Estimates, from a fitted model

For each compound: ML-estimated formation enthalpy [eV/atom]; ML-estimated temperature of fusion [K]; ML-estimated average volume per atom [Å³]
copper telluride (Cu0.29Te0.71) | -0.07, 751, 26
Lu5H5S4O12 | -2.4, 1168, 12.3
rubidium lead fluoride (Rb3PbF7) | -2.6, 875, 19.0
cesium cadmium gold bromide (CsCdAuBr6) | -0.9, 636, 34
GdHSe | -1.6, 1777, 17.4
Ni2O [Pn-3m] | -0.60, 1493, 10.1
sodium vanadium oxide (Na3VO4) [#31] | -2.3, 1219, 13.9
magnesium fluoride (Mg2F5) | -3.6, 1140, 11.2
Ho2C4O11 | -2.3, 1093, 12.1
SePb5O8 | -1.1, 1052, 17.9
LaAl0.4Ni4.6 intermetallic | -0.31, 1549, 14.6
P2S3 | -0.25, 576, 23
Ti0.3Ta0.7N1.02 | -1.4, 2827, 10.4
FeGa2 intermetallic | -0.16, 1054, 13.7
FeBCl | -0.63, 1112, 14.1
EuIr5 intermetallic | -0.20, 2322, 17.2